Learned estimates of DFT results

orthorhombic CuClO4H [Pnma], at 300 K | ML-r2SCAN+rVV10 | % of heat-carrying phonon scattering from 4ph processes: 19
monoclinic DyO2H2Cl [P21/m], at 300 K | ML-r2SCAN+rVV10 | % of heat-carrying phonon scattering from 4ph processes: 10
hexagonal La3SO9B [P63], at 300 K | ML-DFT (r2SCAN) | % of heat-carrying phonon scattering from 4ph processes: 8
tetragonal Zn5OSe4 [I-4m2], at 300 K | ML-DFT (r2SCAN) | % of heat-carrying phonon scattering from 4ph processes: 15
orthorhombic Pt2NbCoO6 [Cmmm], at 300 K | ML-r2SCAN+U | % of heat-carrying phonon scattering from 4ph processes: 9
monoclinic IrBi2O6 [P21/c], at 300 K | ML-DFT (r2SCAN) | % of heat-carrying phonon scattering from 4ph processes: 11
orthorhombic barium azide (Ba(N3)2) [Fddd], at 300 K | ML-DFT (r2SCAN) | % of heat-carrying phonon scattering from 4ph processes: 33
tetragonal copper aluminum disulfide (CuAlS2) [I-42d], at 300 K | ML-r2SCAN+rVV10 | % of heat-carrying phonon scattering from 4ph processes: 14
triclinic BaGeB2Se6 [P1], at 300 K | ML-DFT (r2SCAN) | % of heat-carrying phonon scattering from 4ph processes: 8
monoclinic Sn2Mg2As3P [C2], at 300 K | ML-r2SCAN+rVV10 | % of heat-carrying phonon scattering from 4ph processes: 10
monoclinic Zr2CaSrGe2O10 [P21], at 300 K | ML-DFT (r2SCAN) | % of heat-carrying phonon scattering from 4ph processes: 15
orthorhombic Pt2AgCoO6 [Cmmm], at 300 K | ML-r2SCAN+U | % of heat-carrying phonon scattering from 4ph processes: 10
monoclinic ScY2K3S6 [C2/m], at 300 K | ML-DFT (r2SCAN) | % of heat-carrying phonon scattering from 4ph processes: 7
triclinic PbSi7P10 [P1], at 300 K | ML-DFT (r2SCAN) | % of heat-carrying phonon scattering from 4ph processes: 8
tetragonal BiSrO2Cl [I4mm], at 300 K | ML-DFT (r2SCAN) | % of heat-carrying phonon scattering from 4ph processes: 12
tetragonal MnKSb [P4/nmm], at 300 K | ML-r2SCAN+rVV10 | % of heat-carrying phonon scattering from 4ph processes: 9
tetragonal MnNaAs [P4/nmm], at 300 K | ML-DFT (r2SCAN) | % of heat-carrying phonon scattering from 4ph processes: 11
triclinic Hf2CaB2O8 [P-1], at 300 K | ML-DFT (r2SCAN) | % of heat-carrying phonon scattering from 4ph processes: 6
monoclinic Ti2CaBaGe2O10 [P21], at 300 K | ML-DFT (r2SCAN) | % of heat-carrying phonon scattering from 4ph processes: 8
monoclinic In2C3N6 [C2/m], at 300 K | ML-DFT (r2SCAN) | % of heat-carrying phonon scattering from 4ph processes: 19
tetragonal FeIn4Y4BaO13 [P4/m], at 300 K | ML-r2SCAN+U | % of heat-carrying phonon scattering from 4ph processes: 11
rhombohedral Ga6Se3S2 [R-3m], at 300 K | ML-r2SCAN+rVV10 | % of heat-carrying phonon scattering from 4ph processes: 15
triclinic In2Zn5Y3P5O5 [P-1], at 300 K | ML-DFT (r2SCAN) | % of heat-carrying phonon scattering from 4ph processes: 13
YMn2NbO6 [R3], at 300 K | ML-DFT (r2SCAN) | % of heat-carrying phonon scattering from 4ph processes: 8